Surrogate-model predictions

Pnma ThSe2(100) on Cmce P(010); estimated r2SCAN+rVV10; work of separation: 0.2 J/m²
MAX-phase V2GaC(0001)/B2 NdZn(110) interface; estimated r2SCAN+rVV10; work of separation: 3.2 J/m²
tetragonal CoPt(101)/cubic RbHgF3(100) interface; estimated r2SCAN+rVV10 (remark: this method failed a lab check: work of separation); work of separation: 1.6 J/m²
Pmmn Cu3Al(001) on P-62m CaAgP(10-10); estimated r2SCAN+rVV10 (remark: this method failed a lab check: work of separation); work of separation: 2.1 J/m²
tetragonal AgInS2(110)/tetragonal ZnSnAs2(110) interface; estimated r2SCAN+rVV10; work of separation: 1.3 J/m²
cubic ZrRu(110)/cubic Na2S(111) interface; estimated r2SCAN+rVV10 (remark: this method failed a lab check: work of separation); work of separation: 0.7 J/m²
cubic V3Sb(110)/cubic LaPd3(110) interface; estimated r2SCAN+rVV10; work of separation: 4.1 J/m²
body-centered cubic V(110)/cubic Cs2TeCl6(111) interface; estimated r2SCAN+rVV10 (remark: this method failed a lab check: work of separation); work of separation: 2.2 J/m²